## NdPtO$_2$ (P2$_1$/c, monoclinic)
ML-DFT-r2SCAN results
remark: 4f levels left out
rate of change of the band gap with pressure: 1 meV/GPa

## C$_{12}$H$_{12}$LaNaO$_{12}$ (P1, triclinic)
ML-r²SCAN+rVV10 results
rate of change of the band gap with pressure: -52 meV/GPa

## Ba$_2$CaHfMoWO$_{10}$ (P$\bar{1}$, triclinic)
ML-DFT-r2SCAN results
rate of change of the band gap with pressure: -7 meV/GPa

## B$_{12}$H$_{18}$C$_5$N$_7$ (I4$_1$, tetragonal)
ML-r²SCAN+rVV10 results
rate of change of the band gap with pressure: -82 meV/GPa

## Na$_3$In$_6$AsS$_{12}$ (C222, orthorhombic)
ML-DFT-r2SCAN results
rate of change of the band gap with pressure: 8 meV/GPa

## K$_3$Ho$_2$Br$_9$ (R$\bar{3}$c, rhombohedral)
ML-r²SCAN+rVV10 results
remark: 4f levels left out
rate of change of the band gap with pressure: -122 meV/GPa

## CsGe$_3$O$_3$N$_3$H$_3$Cl (P6$_3$/mmc, hexagonal)
ML-DFT-r2SCAN results
rate of change of the band gap with pressure: 81 meV/GPa

## SrAl$_2$Ti$_2$O$_8$ (P$\bar{3}$, trigonal)
ML-DFT-r2SCAN results
rate of change of the band gap with pressure: 19 meV/GPa

## Cs2In3Ga3Te7As2 (C2/m)
ML-r²SCAN+rVV10 results
rate of change of the band gap with pressure: 5 meV/GPa

## K$_6$Rb$_2$MnCd$_3$Cl$_{16}$ (P1, triclinic)
ML-r²SCAN+rVV10 results
rate of change of the band gap with pressure: 13 meV/GPa

## K$_3$LiP$_2$O$_6$F$_2$ (P3$_1$, trigonal)
ML-DFT-r2SCAN results
rate of change of the band gap with pressure: 133 meV/GPa

## La2Ti2SiO9 (C2/m)
ML-DFT-r2SCAN results
rate of change of the band gap with pressure: 8 meV/GPa

## Zn$_4$Au$_2$O$_7$ (P6$_3$/mmc, hexagonal)
ML-DFT-r2SCAN results
rate of change of the band gap with pressure: 5 meV/GPa

## EuMnCrNbO$_6$ (P$\bar{1}$, triclinic)
ML-r²SCAN+U results
rate of change of the band gap with pressure: -13 meV/GPa

## MgGeTe2 (P3m1)
ML-r²SCAN+rVV10 results
rate of change of the band gap with pressure: -6 meV/GPa

## BaInZnRhO6 (Cmc21)
ML-DFT-r2SCAN results
rate of change of the band gap with pressure: -8 meV/GPa